formula; space group; case; theory; remark; result
SrZr(BO3)2; P-31c; (11-24) surface; ML-DFT (r2SCAN); -; E_vac − E_VBM 6.53 eV
NaCa2Mg4Si2As4P3; C2; -; ML-DFT (r2SCAN); -; predicted band-gap energy 1.49 eV
N2H3I3; P21/m; (100) surface, from the bulk band edges; ML-DFT (r2SCAN); -; E_vac − E_VBM 5.48 eV
largely disordered Au₃Ir/amorphous HfO₂ stack, interfacial oxygen 2 nm⁻²; -; -; ML-DFT (r2SCAN); a learned potential made the glass; unrelaxed interfacial separation energy per unit area 1.98 J m⁻²
CdAg₂GeTeSe₃; Cm; (111) surface plane; ML-r2SCAN+rVV10; -; surface energy 0.43 J m⁻²
non-crystalline Se₀.₅₉Sb₀.₂₃Ge₀.₀₉S₀.₀₉; -; -; ML-DFT (r2SCAN); a learned potential made the glass; low-frequency dielectric constant 16.8
Si₂As₂O₇; C2/m; -; ML-DFT (r2SCAN); -; m_h 2.39 m₀
intermetallic Fe₃Ga; Pm-3m; -; ML-DFT (r2SCAN); without LO-TO splitting; ω_max(Γ) 307 cm^-1
Au₂ZnSiS₄; I-4; -; ML-HSE06 with spin-orbit coupling; -; predicted band-gap energy 1.58 eV
CdTe₀.₈₇₅Se₀.₁₂₅/Cd₀.₅₆₂₅Zn₀.₄₃₇₅Te heterojunction on CdTe(001); -; -; ML-HSE06 + spin-orbit coupling; this method failed a lab check; valence-band offset (first layer minus the second layer) -0.12 eV
C16H10O10Zn2; P-1; -; ML-DFT (r2SCAN); -; conduction-band effective mass 6.2 m₀
Ge2WO6; P-1; -; ML-r2SCAN+U; -; conduction-band effective mass 1.78 m₀
InAs0.3125P0.6875/Al0.25Ga0.75As on GaSb(001); -; -; ML-HSE06 + spin-orbit coupling; this method failed a lab check; valence-band offset (first layer minus the second layer) -0.35 eV
Ba2Ni3; Cmcm; (010) surface; ML-DFT (r2SCAN); -; r2SCAN-calculated chlorine adsorption energy ΔE_Cl -2.89 eV
a-Sn₀.₆₄Ge₀.₃₆; -; -; ML-r2SCAN with HSE06's shift; "a learned potential made the glass; this method failed a lab check"; predicted Tauc-plot optical bandgap 0.27 eV
UMoO₆ (uranyl molybdate); P-6; -; ML-DFT (r2SCAN); -; enthalpy of formation -2.63 eV/atom
strontium cadmium antimonide (Sr₂CdSb₂); Ibam; point defect V_Sr⁰, Sr-rich; ML-r2SCAN+rVV10; -; E_form 3.64 eV
In0.875Ga0.125As0.5625P0.4375/CdSe0.6875Te0.3125 on InP(110); -; -; ML-HSE06 + spin-orbit coupling; this method failed a lab check; valence-band offset (first layer minus the second layer) 0.07 eV
GaInBa₄Rb₂Te₈; P-1; (102) surface plane, from the bulk band edges; ML-r2SCAN+rVV10; -; E_vac − E_VBM 4.49 eV
non-crystalline Ge₀.₄₅S₀.₃₂Sc₀.₁₄Sn₀.₀₉; -; -; ML-r2SCAN with HSE06's shift; "a learned potential made the glass; this method failed a lab check"; predicted Tauc-plot optical bandgap 0.91 eV
OsC₃O₃Cl₂; P3₁; (0001) surface plane, from the bulk band edges; ML-hybrid DFT (HSE06); -; E_vac − E_VBM 7.96 eV
β-Ga₂O₃(001)/Hf₂Pd interface; -; -; ML-r2SCAN with HSE06 band edges; this method failed a lab check; n-type Schottky barrier -0.08 eV
Hf₅Sc₄Ge₈Se₂₄; Cm; point defect Mo_Hf, in the growth that favours it most; ML-r2SCAN with HSE06 band edges; further charges may be stable; midgap formation energy 0.70 eV
CaIBr; Pnma; -; ML-r2SCAN and r2SCAN+rVV10; -; high-frequency dielectric constant ε_∞ 3.46
Si₂GeO₆; Pbcn; point defect V_O⁰, O-rich; ML-DFT (r2SCAN); -; E_form 5.44 eV
trigonal IrGe₄(0001) on cubic CuI(110); -; -; ML-r2SCAN+rVV10 with HSE06 band edges; this method failed a lab check; n-type Schottky barrier 1.76 eV
non-crystalline silicon lanthanum oxynitride (Si₀.₇₆La₀.₂₄O₁.₂₃₁N₀.₄₃₃); -; -; ML-DFT (r2SCAN); a learned potential made the glass; predicted E_gap (incl. tail states) 3.44 eV
F-43m CuCl(110) on Fm-3m HoN(100); -; -; ML-r2SCAN+rVV10 with HSE06 band edges; 4f levels left out; valence-band offset (film minus the substrate) -0.42 eV
intermetallic Mo₂GaBi; P6₃/mmc; (10-10) surface plane; ML-RPBE; -; RPBE-calculated nitrogen adsorption energy ΔE_N* -0.24 eV
4H-SiC(0001)/V₃Si interface; -; -; ML-DFT (r2SCAN); -; interface energy E_int 2.05 J m⁻²
crystalline SnC on amorphous HfO2; -; -; ML-DFT (r2SCAN); "a learned potential made the glass; this method failed a lab check"; effective work function 4.17 eV
GaP (gallium(III) phosphide); F-43m; point defect Mg_Ga; ML-r2SCAN with HSE06 band edges; further charges may be stable; (0/-1) level relative to the valence band maximum 0.05 eV